A fitted model's guesses for possibly hypothetical materials

formula	space group	system	theory	remark	result
SbO5P	P2_12_12_1	antisite phosphorus on the antimony sublattice	ML-r2SCAN with HSE06 band edges	further charges may be stable	donor level (+/0) above Ev 1.21 eV
B29C54N17 glass (at.%, ρ = 2.823 g/cm³)	-	-	ML-r2SCAN+rVV10	a learned potential made the glass	energy of formation from the elements 0.13 eV atom⁻¹
intermetallic Sc6MnNi(111)	Pnma	-	ML-DFT-r2SCAN	-	WF 3.10 eV
Zn3ClO5F3	Cmmm	-	ML-r2SCAN+rVV10	-	formation energy -1.26 eV atom⁻¹
Ti2Sm2O5S2	I4/mmm	niobium replacing titanium	ML-r2SCAN with HSE06 band edges	further charges may be stable; 4f levels left out	donor level (+/0) above Ev 1.85 eV
PbP2N4	Pna2_1	-	ML-DFT-r2SCAN	-	formation energy -0.44 eV atom⁻¹
Mg2NF (001) [I4_1/amd] covered by ZrPtGe (100) [Pnma], fit 4	-	-	ML-r2SCAN+rVV10 with HSE06 band edges	this method failed a lab check	Schottky barrier Φn 0.89 eV
yttrium zinc zirconium oxide Y2ZnZrO6	P1	-	ML-DFT-HSE06	-	predicted band gap Eg 5.36 eV
ZnBa2SO6	Fm-3m	at 300 K	ML-r2SCAN+U	-	phonon thermal conductivity of the isotopically pure crystal 4.7 W/mK
CuPSe2	P4_2/mnm	at 300 K	ML-r2SCAN+rVV10	-	phonon thermal conductivity of the isotopically pure crystal 2.10 W/mK
zinc indium telluride Zn3In4Te9	C2	-	ML-r2SCAN+rVV10	-	hole effective mass mh* 0.53 m₀
Hf2P2O12Se	Cc	-	ML-DFT-r2SCAN	-	predicted band gap Eg 4.51 eV
magnesium tin nitride MgSnN	P4_2/mmc	-	ML-DFT-r2SCAN	-	shear modulus 47.0 GPa
lithium copper chromium oxide Li4Cu3CrO8	C2	-	ML-DFT-r2SCAN	-	shear modulus 63 GPa
copper manganese sulfide CuMn2S4	Fd-3m	neutral vacant sulfur site, S-rich	ML-DFT-r2SCAN	-	formation enthalpy 1.61 eV
strontium yttrium telluride SrY3Te8	R3m	-	ML-DFT-r2SCAN	-	formation energy -1.32 eV atom⁻¹